{"compound": "FrIO4", "space_group": "I41/a", "method": "ML-DFT (r2SCAN)", "total (electronic + ionic) dielectric constant": 5.8}
{"compound": "monoclinic Sr2Mn3O8", "space_group": "C2/m", "method": "ML-DFT (r2SCAN)", "total (electronic + ionic) dielectric constant": 13}
{"compound": "Ho3Tl3Cr2O12", "space_group": "C2", "method": "ML-r2SCAN+U and HSE06", "total (electronic + ionic) dielectric constant": 20}
{"compound": "triclinic Zn3In2O6", "space_group": "P1", "method": "ML-DFT (r2SCAN)", "total (electronic + ionic) dielectric constant": 11}
{"compound": "hexagonal Ba3Sb2WO9", "space_group": "P6_3/mmc", "method": "ML-r2SCAN+U and PBEsol+U", "total (electronic + ionic) dielectric constant": 30}
{"compound": "monoclinic TlSbF4", "space_group": "P2_1/c", "method": "ML-DFT (r2SCAN)", "total (electronic + ionic) dielectric constant": 16}
{"compound": "orthorhombic SrZn2WN4", "space_group": "Pmn2_1", "method": "ML-DFT (r2SCAN)", "total (electronic + ionic) dielectric constant": 13}
{"compound": "Ba2Sr3CaTe6", "space_group": "C2/m", "method": "ML-r2SCAN and r2SCAN+rVV10", "total (electronic + ionic) dielectric constant": 11}
{"compound": "orthorhombic La2NiO4", "space_group": "Immm", "method": "ML-r2SCAN+U and HSE06", "total (electronic + ionic) dielectric constant": 36}
{"compound": "Ca3BiSb", "space_group": "P-31m", "method": "ML-r2SCAN and r2SCAN+rVV10", "total (electronic + ionic) dielectric constant": 16}
{"compound": "tetragonal AgAlSnS4", "space_group": "P4_322", "method": "ML-r2SCAN and r2SCAN+rVV10", "total (electronic + ionic) dielectric constant": 11}
{"compound": "monoclinic Rb2Sc2U3WO15", "space_group": "C2/m", "method": "ML-r2SCAN+U and HSE06", "total (electronic + ionic) dielectric constant": 19}
{"compound": "cubic Cs4Rb2Cu3Sb3", "space_group": "F-43m", "method": "ML-DFT (r2SCAN)", "total (electronic + ionic) dielectric constant": 12}
{"compound": "tetragonal ordered Sr0.6Ca0.4O", "space_group": "P4/nmm", "method": "ML-r2SCAN+U and HSE06", "total (electronic + ionic) dielectric constant": 19}
{"compound": "cubic Gd2Hf2O7", "space_group": "Fd-3m", "method": "ML-DFT (r2SCAN)", "total (electronic + ionic) dielectric constant": 36}
{"compound": "monoclinic NiBi2O4", "space_group": "C2/m", "method": "ML-DFT (r2SCAN)", "total (electronic + ionic) dielectric constant": 34}